amorphous Ti–Si–La–O (12.3 at.% Ti, 12 at.% Si, 10.9 at.% La and 64.9 at.% O)
functional: an ML model of a learned potential
density: 4.38 g/cm³

amorphous Al–Te–O (20.2 at.% Al, 16.5 at.% Te and 63.3 at.% O)
functional: an ML model of a learned potential
density: 3.92 g/cm³

amorphous SbTeSe (atomic ratio Sb:Te:Se = 29:16:55)
functional: an ML model of a learned potential
density: 5.30 g/cm³

amorphous GeAsTeSe (atomic ratio Ge:As:Te:Se = 45:17:16:22)
functional: an ML model of a learned potential
density: 4.91 g/cm³